Estimates, from a fitted model

Columns: ML-estimated linear thermal expansion coefficient [10⁻⁶/K]; ML-estimated volume modulus [GPa]
TiBe2In: 11.5 108
SbH5I3O2F11: 30.2 14.5
Re2Se2O13: 21.2 27.9
Sc2Mn2IrWO11: 5.7 169
MnNi2O4: 9.7 175
Al3Te2: 12.3 37.1
Co0.14Zn0.86O: 5.6 145
Cr2Co3NiH3O10: 10.8 95
CoSi4: 9.6 146
La1.96Dy0.04NiO4.13: 12.8 133
CsGd(TeO4)2: 11.2 66
Li8PrO6: 19.1 84
YAgS2: 11.1 61
RbDy(MoS4)2: 19.7 22.6
N2Sr3: 15.6 61
Na0.94Ti0.6Ni0.4O2 (R-3m): 13.3 123